crystal  symmetry  case  theory  remark  result
TiNi$_6$Ge  Fm$\bar{3}$m  neutral missing Ti atom, Ti-rich growth conditions  ML-r²SCAN  -  formation enthalpy 3.5 eV
Ni(111)/BaSnO$_3$(100), lattice match 3  -  -  ML-r²SCAN+rVV10  this method failed a lab check  ideal work of separation (W$_{sep}$) 2.0 J m⁻²